Compound; Space group; Functional; Remark; Result
lithium nickel manganese oxide Li2Ni5MnO8; Immm; ML-r2SCAN+U shifted to the HSE06 gap; -; direct absorption at 589 nm 0.0 per μm
NbS on AlGaN2(0001); -; ML-r2SCAN with HSE06 band edges; this method failed a lab check; hole barrier 3.42 eV